Interstitial Li in NaLi2CeBi2 (space group P-3m1) was studied in ML-r2SCAN+rVV10 with HSE06 band edges (remark: further charges may be stable), where its transition level above valence band (+1/0) equals 0.56 eV. Within ML-r2SCAN meta-GGA, orthorhombic TaZrCuS$_{5}$ (space group #36) is found to have an estimated band gap of 0.32 eV. orthorhombic AlZn$_{2}$SiPSe$_{4}$ (space group #20) was studied in ML-r2SCAN meta-GGA, where its formation energy equals -0.71 eV per atom. Within ML-r2SCAN meta-GGA, hexagonal V$_{7}$LaO$_{19}$ (space group #188) is found to have a mean lattice thermal conductivity with one isotope of each element at 300 K by the Boltzmann equation in r2SCAN of 1.30 W/(m K). YCo2B2P4O17 (space group P1) was studied in ML-r2SCAN+U (remark: without LO-TO splitting), where its highest zone-center phonon frequency equals 1308 cm⁻¹. Sr3GeO3 (space group R-3) was studied in ML-r2SCAN meta-GGA, where its formation energy equals -2.39 eV per atom. orthorhombic Sc$_{4}$O$_{11}$P$_{2}$ (space group #24) (temperature: 300) was studied in ML-r2SCAN+D4, where its mean lattice thermal conductivity with one isotope of each element at 300 K by the Boltzmann equation in r2SCAN equals 3.7 W/(m K). orthorhombic Ag$_{3}$KCs (space group #36) was studied in ML-HSE06 hybrid DFT, where its estimated band gap equals 0.00 eV. Within ML-r2SCAN+rVV10, rhombohedral AlInSi$_{2}$S$_{6}$ (space group #146) (temperature: 300) is found to have a mean lattice thermal conductivity with one isotope of each element at 300 K by the Boltzmann equation in r2SCAN of 5.4 W/(m K). Within ML-r2SCAN meta-GGA, trigonal AlFe$_{3}$Ni$_{7}$Ag$_{7}$O$_{3}$F$_{27}$ (space group #143) is found to have a shear modulus of 26.6 GPa. Within ML-r2SCAN meta-GGA, monoclinic Al$_{2}$Mg$_{4}$Te$_{7}$ (space group #4) is found to have a static dielectric constant of 8.0. Within an ML model of a learned potential, a-SiO$_{2}$-Ta$_{2}$O$_{5}$-Y$_{2}$O$_{3}$ (molar ratio 80.2:13.2:6.6) is found to have a density of 3.61 g/cm³.